Predictions of a model fitted to DFT for real and hypothetical materials (not first-principles results).

[ML-HSE06 on a learned potential's paths] RbBaP3O9 (P-6c2), Rb_i migration, ion charge: 1, path: the easiest: diffusion barrier = 1.03 eV
[ML-r²SCAN on a learned potential's paths] Hf6Ge (P63/m), vacancy-mediated Ge self-diffusion, path: the easiest: diffusion barrier = 2.04 eV
[ML-r²SCAN on a learned potential's paths] BaCa2O3 (P2/m), vacancy-mediated O self-diffusion, ion charge: -2, path: the easiest: diffusion barrier = 0.91 eV
[ML-r²SCAN+rVV10 on a learned potential's paths] Ba2CdTe2F2 (P-4m2), Ba_i migration, ion charge: 2, path: the easiest: diffusion barrier = 0.71 eV
[ML-HSE06 on a learned potential's paths] AgCd2AlS4 (Pmn21), Ag_i migration, ion charge: 1, path: the easiest: diffusion barrier = 0.24 eV
[ML-r²SCAN on a learned potential's paths] MnGeS3O (Ibam), vacancy-mediated O self-diffusion, ion charge: -2, path: the easiest: diffusion barrier = 1.22 eV
[ML-r²SCAN on a learned potential's paths] CdGa4P4Se (R3m), vacancy-mediated Cd self-diffusion, ion charge: 2, path: the easiest: diffusion barrier = 0.72 eV
[ML-r²SCAN on a learned potential's paths] GaSb7 (P-43m), vacancy-mediated Sb self-diffusion, path: the easiest: diffusion barrier = 0.47 eV